1. LiGaH4 (Pnma), H vacancy: ML-r2SCAN with HSE06 band edges (remark: further charges may be stable) transition level above valence band (0/-1) 4.09 eV
2. BGaAlAs3 (Imm2), C on As's site: ML-DD-RSH-CAM (remark: further charges may be stable) transition level above valence band (0/-1) 0.01 eV
3. Sc₂Mo₃O₁₂ (Pbcn), N_{O}: ML-r2SCAN with HSE06 band edges (remark: further charges may be stable) transition level above valence band (0/-1) 2.42 eV
4. HfTiO₄ (I4₁/a), Nb_{Hf}: ML-r2SCAN with HSE06 band edges (remark: further charges may be stable) transition level above valence band (0/-1) 4.30 eV
5. BeBrCl (I-43m), Li on Be's site: ML-r2SCAN+rVV10 with HSE06 band edges (remark: further charges may be stable) transition level above valence band (0/-1) 1.90 eV
6. SrCu₂S₂ (I4₁/amd), Sr_{Cu}: ML-HSE06 (remark: further charges may be stable) transition level above valence band (0/-1) 2.72 eV
7. Bi(HSeO₃)(SeO₃) (Cc), N_{O}: ML-DD-RSH-CAM (remark: further charges may be stable) transition level above valence band (0/-1) 2.29 eV
8. C₈H₁₂Br₂O₄ (P2₁/c), N_{O}: ML-HSE06 (remark: further charges may be stable) transition level above valence band (0/-1) 2.79 eV
9. Os₂Si₃ (Pbcn), Al_{Si}: ML-DD-RSH-CAM (remark: further charges may be stable) transition level above valence band (0/-1) 0.00 eV
10. Li3BO3 (P21/c), Ba on Li's site: ML-DD-RSH-CAM (remark: further charges may be stable) transition level above valence band (0/-1) 8.41 eV
11. Pt₂SnS₆ (C2/m), Si_{S}: ML-HSE06 (remark: further charges may be stable) transition level above valence band (0/-1) 1.27 eV
12. Na3Sr2TaS6 (C2/m), Ta on Sr's site: ML-HSE06 (remark: further charges may be stable) transition level above valence band (0/-1) 2.58 eV
13. BaSrScTlSiO7 (P-1), Mg on Si's site: ML-r2SCAN with HSE06 band edges (remark: further charges may be stable) transition level above valence band (0/-1) 0.93 eV
14. Na₆MnS₄ (P6₃mc), S_{Na}: ML-HSE06 (remark: further charges may be stable) transition level above valence band (0/-1) 1.13 eV
15. CdZnSe₂ (I4̄2d), N_{Se}: ML-r2SCAN+rVV10 with HSE06 band edges (remark: further charges may be stable) transition level above valence band (0/-1) 0.10 eV
16. MgTi2O2(PO4)2 (P21/c), Li on Mg's site: ML-HSE06 (remark: further charges may be stable) transition level above valence band (0/-1) 1.01 eV